Estimates, from a fitted model

Columns: ML-estimated index of refraction; ML-estimated static dielectric constant
BrCl (Cmc21) | 2.1 4.06
Ti2Li3SeN3 | 2.8 26.8
strontium praseodymium cobalt oxide (SrPr2CoO5) | 2.1 22.9
B0.67C0.34N0.66 | 2.2 6.6
Gd2SiS5 | 2.6 15.7
terbium cobalt telluride (TbCoTe3) | 3.7 20.1
MgH4NF3 | 1.4 5.2
F6FeGaSi | 1.5 6.0
(NH4)2SiCl6 (Fm-3m) | 1.6 4.99
LaPO3 | 1.9 13.9
Y4Ge3O12 | 1.8 10.0
Ir0.8554Cl0.0546Se2 | 4.4 18.2
calcium cadmium fluoride (Ca2CdF6) | 1.5 8.3
BaSc2Si2O8 | 1.8 11.5
AuAgC2N2 | 2.0 6.6
CsGaSiO4 | 1.6 6.9
Si3Ni7O12F2 | 1.8 7.4
Ba3SeS2 | 2.2 11.4
As2Ga4O9 | 1.9 9.3
RuIrHg2Se2F6 | 2.3 11.1
B2ZnF8 | 1.3 4.47
zirconium titanium sulfide (Zr0.8Ti0.2S2) | 3.5 55
europium indium bismuth oxide (Eu2InBiO6) | 2.3 22.3
Ga0.12Al0.88O | 2.0 8.7
K2GeO3 | 1.6 7.1
Cr2Sr3Ge3O12 | 1.9 9.3
CdF2H4O2 | 1.5 6.7
K2Sb2PbO7 | 1.9 17.3
CaRb2H4Cl4O2 | 1.5 6.0
Cs0.1Rb1.9CuF4 | 1.5 6.1
lithium lutetium holmium fluoride (LiLu0.99Ho0.01F4) | 1.5 7.1